We used a machine-learned model to estimate what the named method would give for every value below; these are not calculations or measurements. Some random noise has been added.

In the case of Sn(100) deposited over 11.5 Cl atoms per square nanometre on Mo5Si3(101) (W5Si3 structure) (remark: not checked against measurements), the impurity-modified work of separation from ML-predicted r2SCAN is 0.5 J/m2.
For a system consisting of the Sr(111)/Ta-ended ε-Fe2N-type Ta2N(10-11) interface after the addition of a sheet density of 1.1e15 Si atoms per cm² (remark: this method has passed no lab check, and failed one on pairs that react), the ML-predicted r2SCAN+rVV10 interfacial work of separation is 2.5 J/m2.
We consider an adsorbed Au atom and an adsorbed Au atom on neighbouring sites in monolayer WS2, for which the ML-predicted HSE06 pair binding energy (neutral charge states, negative if unbound) is 1.9 eV.
Density functional theory with ML-predicted r2SCAN+rVV10 puts the relaxed film-substrate work of separation for an interface holding 14.0 N atoms per square nanometre between Cu(001) and Sr-ended SrMoO3(001) (cubic perovskite structure) (remark: this method has passed no lab check, and failed one on pairs that react) at 0.2 J/m².
Question: For CuAu(101) on ZnF2(110) (rutile structure) with 11.3 atoms of B per square nanometre where the two meet (remark: not checked against measurements), what is the relaxed separation work (lower of the values for leaving the impurity on the film or on the substrate) in ML-predicted r2SCAN? Answer: 0.2 J/m².
[ML-predicted r2SCAN+rVV10] The film-substrate work of separation (including relaxation, with the impurity remaining on the surface where it is more stable) for an overlayer of Pd(111) on α-MoB-type MoB(112) with Si impurities at 3.5e14 cm⁻² at the buried interface (remark: this method has passed no lab check, and failed one on pairs that react) is 3.3 J/m2.
This section concerns a single H interstitial directly beside one Bi atom in place of a host In atom in zinc-blende InP (remark: all defects neutral), whose binding energy in ML-predicted HSE06 is 1.09 eV.
Entry for the interface between Ir(111) and B-type pentoxide-type Nb2O5(110) containing Mg at a dose of 2.7e14 cm^-2 (remark: not checked against measurements): ML-predicted r2SCAN film-substrate work of separation (including relaxation, with the impurity remaining on the surface where it is more stable) = 1.6 J/m2.
What does ML-predicted HSE06 give for the defect-defect binding energy of the Bi_O substitutional defect next to an extra vanadium atom between lattice sites in Al2O3 (R-3c) (remark: all defects neutral)? 4.0 eV.
The table lists the ML-predicted HSE06 association energy (energy released on pairing, with all species neutral) for a defect pair in zinc-blende BAs with interstitial Al next to Ag at a site normally held by B as 2.78 eV.
With exchange and correlation described by ML-predicted r2SCAN, the relaxed film-substrate work of separation for In(101) on TiN(110) (rock salt structure) with 12.5 atoms of F per square nanometre where the two meet (remark: not checked against measurements) is 0.3 J/m².
